Predictions of a model fitted to DFT for possibly hypothetical materials (not first-principles results):

Q: What does ML-r2SCAN give for MnV2Zn in P4/mmm, tetragonal?
A: The ratio of bulk to shear moduli (K/G) is 1.37.